Cd2Zn3I8 (P21/m) / ML-r2SCAN+rVV10 / hole mass: 1.52 m₀
Sn3Ge5O12 (R-3) / ML-r2SCAN / hole mass: 1.73 m₀
Np2MnNa3Se6 (C2/m) / ML-r2SCAN+rVV10 / hole mass: 2.52 m₀
K3Ni2F7 (I4/mmm) / ML-r2SCAN+U+rVV10 / hole mass: 14.2 m₀
GaMg2NaTe4 (Pmn21) / ML-r2SCAN+rVV10 / hole mass: 1.02 m₀
B12H12N2O2 (P21/c) / ML-r2SCAN+rVV10 / hole mass: 8.4 m₀
Pa4Ni2O9 (Cc) / ML-r2SCAN+U / hole mass: 11.5 m₀
RhCuB5O10 (Ibam) / ML-r2SCAN / hole mass: 6.8 m₀
Cu4Ce2RbKCl16 (P-1) / ML-r2SCAN+U+rVV10 / hole mass: 13.8 m₀
Rb2Al2Zn3Te3Se4 (Cc) / ML-r2SCAN / hole mass: 1.02 m₀
TaBaSbS6 (P312) / ML-r2SCAN+rVV10 / hole mass: 1.62 m₀
InBeMgAgSe4 (P-1) / ML-HSE06 with spin-orbit coupling where it matters, averaged at 300 K, over all directions / direction-averaged hole mass from HSE06: 0.96 m₀
CrYSrO4 (Pnma) / ML-r2SCAN+U / hole mass: 6.9 m₀
CBrF3 (P21/c) / ML-r2SCAN / hole mass: 11.0 m₀
LiGe3N4 (Imm2) / ML-r2SCAN / hole mass: 1.60 m₀
Ga7In21V3AlTe32 (C2/c) / ML-HSE06 with spin-orbit coupling where it matters, averaged at 300 K, over all directions / direction-averaged hole mass from HSE06: 1.94 m₀
NaLiAs6H4O18 (P-1) / ML-r2SCAN / hole mass: 14.5 m₀
CuSm2KSe4 (Cmcm) / ML-r2SCAN+rVV10 / hole mass: 0.84 m₀
UEuRb2Te4 (Pc) / ML-r2SCAN+rVV10 / hole mass: 9.4 m₀
CaMo2O10P2 (C2/c) / ML-r2SCAN+U+rVV10 / hole mass: 0.97 m₀
C12H9F6N4P (P21) / ML-r2SCAN+rVV10 / hole mass: 7.3 m₀
InLu3Sr2Ge2O12 (Pm) / ML-r2SCAN / hole mass: 4.3 m₀
CuMnP2O7 (C2) / ML-r2SCAN+U / hole mass: 8.6 m₀
SnMg2Cl6 (P-31m) / ML-r2SCAN+rVV10 / hole mass: 0.97 m₀